These calculated values have been blurred a little, so none is exact

[approximate HSE06 hybrid DFT] 4H-silicon carbide, Be_Si-Be_Si associate (remark: Be_Si–Be_Si(0) may not be converged; Be_Si–Be_Si can rearrange into a lower defect): Eb for (Be_Si–Be_Si)^0 from Be_Si^0 + Be_Si^0 (energy cost of separating the pair) = 0.88 eV
[approximate HSE06 hybrid DFT] cubic scandium oxide, V_O-Si_Sc associate: Eb for (Si_Sc–V_O)^+ from Si_Sc^+ + V_O^0 (energy cost of separating the pair) = 0.18 eV
[approximate r2SCAN meta-GGA] GaAs in F-43m, Se migration by the vacancy mechanism, zinc-blende, on As's site, paired with a vacancy of As, charge +2 (remark: The guest and the vacancy have formal charges of one sign, so they may repel, and be kept together only by the definition): migration energy (Em) for three-dimensional transport = 2.87 eV
[approximate r2SCAN meta-GGA] ZnS in F-43m, Sn migration by the vacancy mechanism, zinc-blende, on Zn's site, paired with a vacancy of Zn, charge 0: migration energy (Em) for three-dimensional transport = 1.45 eV
[approximate HSE06 hybrid DFT] alpha-tin monoxide, Y_Sn-Y_Sn associate: Eb for (Y_Sn–Y_Sn)^0 from Y_Sn^+ + Y_Sn^+ + 2 e⁻ (energy cost of separating the pair) = 0.62 eV
[approximate HSE06 hybrid DFT] beta-silicon nitride, O_N-Hf_Si associate (remark: the host may rearrange around O_N(0)): Eb for neutral defects (energy cost of separating the pair) = 0.84 eV
[approximate r2SCAN meta-GGA] germanium (Ge), Sn diffusing interstitially, neutral (remark: The lowest form's or the saddle's largest moves, in the smaller cell and then in HSE06, add up to over 0.8 Å, so HSE06's value is less sure): migration energy (Em) for three-dimensional transport = 0.81 eV
[approximate r2SCAN meta-GGA] rock-salt zirconium nitride, V_Zr-mediated Co_Zr diffusion (remark: The lowest form has the vacancy as far from the guest as the definition allows, so they may repel, and be kept together only by the definition): migration energy (Em) for three-dimensional transport = 3.45 eV
[approximate HSE06 hybrid DFT] gallium nitride (GaN), Li_Ga-C_Ga associate: transition level ε(+/0) measured from the VBM = -0.06 eV
[approximate HSE06 hybrid DFT] monoclinic HfO2 in P21/c, Al on Hf's site next to interstitial F (remark: Al_Hf–F_i(0) can rearrange into a lower defect; Al_Hf–F_i can rearrange into a lower defect): transition level ε(0/2−) measured from the VBM = 2.34 eV
[approximate HSE06 hybrid DFT] rutile germanium dioxide, H_i-Sb_Ge associate (remark: at or just beyond a band edge in HSE06): transition level ε(2+/0) measured from the VBM = 3.92 eV
[approximate HSE06 hybrid DFT] IGZO (InGaZnO4) in P2/m, No. 10, Sn_In-Li_Zn associate, ordered alloy: transition level ε(+/0) measured from the VBM = 0.58 eV
[approximate HSE06 hybrid DFT] silicon (Si), V_Si-Te_Si associate (remark: the host may rearrange around v_Si(-2)): Eb for Fermi level at the conduction band minimum (energy cost of separating the pair) = 2.41 eV
[approximate r2SCAN meta-GGA] ordered ferroelectric Hf0.5Zr0.5O2, Ge diffusing interstitially, +4 charge state: migration energy barrier along the [1 0 0] direction = 2.21 eV
[approximate r2SCAN meta-GGA] zinc-blende boron nitride, Ru diffusing interstitially, +1 charge state, unpaired electrons: 1: migration energy (Em) for three-dimensional transport = 2.27 eV
[approximate HSE06 hybrid DFT] bixbyite In2O3 in Ia-3, Mo on In's site next to Si on In's site: Eb for neutral defects (energy cost of separating the pair) = -0.23 eV
[approximate HSE06 hybrid DFT] 2H-tungsten diselenide in P6_3/mmc, No. 194, P_Se-P_Se associate (remark: P_Se–P_Se(-1) has its parts in two layers; P_Se–P_Se(-2) has its parts in two layers): transition level ε(−/2−) measured from the VBM = 0.37 eV
[approximate HSE06 hybrid DFT] zinc oxide (ZnO), S_O-In_Zn associate: Eb for Fermi level in the middle of the gap (energy cost of separating the pair) = -0.18 eV
[approximate HSE06 hybrid DFT] aluminum nitride (AlN), Y_Al-Li_Al associate (remark: the host may rearrange around Li_Al–Y_Al(+2)): Eb for (Li_Al–Y_Al)^2+ from Li_Al^+ + Y_Al^+ (energy cost of separating the pair) = 0.82 eV
[approximate HSE06 hybrid DFT] rutile titanium dioxide, H_i-V_O associate (remark: sensitive to the host's soft mode; the atom fills the vacancy): transition level ε(+/0) measured from the VBM = 3.35 eV
[approximate r2SCAN meta-GGA] magnesium oxide (MgO), B diffusing interstitially, -1 charge state, unpaired electrons: 2: migration energy (Em) for three-dimensional transport = 2.99 eV
[approximate HSE06 hybrid DFT] monoclinic ZrO2 in P21/c, Hf on Zr's site next to Mg on Zr's site: Eb for neutral defects (energy cost of separating the pair) = -0.26 eV
[approximate HSE06 hybrid DFT] hexagonal lanthanum oxide, V_O-Hf_La associate: transition level ε(+/2−) measured down from the CBM = 0.52 eV
[approximate HSE06 hybrid DFT] alpha-quartz silica in P3_221, No. 154, Mg_Si-Hf_Si associate (remark: the host may rearrange around Hf_Si–Mg_Si(0); the host may rearrange around Mg_Si(0)): Eb for (Hf_Si–Mg_Si)^0 from Hf_Si^0 + Mg_Si^0 (energy cost of separating the pair) = 1.76 eV
[approximate HSE06 hybrid DFT] sinoite (disilicon dinitride oxide), O_N-C_N associate: Eb for (C_N–O_N)^+ from C_N^0 + O_N^+ (energy cost of separating the pair) = -0.11 eV
[approximate HSE06 hybrid DFT] beta-gallium oxide, H_i-Ca_Ga associate: Eb for Fermi level in the middle of the gap (energy cost of separating the pair) = 0.78 eV
[approximate HSE06 hybrid DFT] indium phosphide (InP), Si_In-N_P associate: Eb for (N_P–Si_In)^+ from N_P^0 + Si_In^+ (energy cost of separating the pair) = -0.01 eV
[approximate r2SCAN meta-GGA] GaSb in F-43m, Co migration by the interstitial mechanism, zinc-blende, charge +1, unpaired electrons: 2 (remark: The search reached its limit of time before it had tried every likely hop, so a lower path is likelier than usual): migration energy (Em) for three-dimensional transport = 0.46 eV
[approximate r2SCAN meta-GGA] θ-alumina, C diffusing interstitially, -2 charge state: migration energy barrier along the [0 1 0] direction = 1.38 eV
[approximate HSE06 hybrid DFT] zinc selenide (ZnSe), Li_Zn-Li_Zn associate: Eb for neutral defects (energy cost of separating the pair) = 0.81 eV
[approximate r2SCAN meta-GGA] aluminum arsenide (AlAs), N diffusing interstitially, -1 charge state: migration energy (Em) for three-dimensional transport = 1.4 eV
[approximate HSE06 hybrid DFT] carbon (C) in Fd-3m, No. 227, Sn_C-Sn_C associate (remark: Sn_C–Sn_C(+2) may not be converged; Sn_C–Sn_C(+1) may not be converged): transition level ε(2+/+) measured from the VBM = 1.23 eV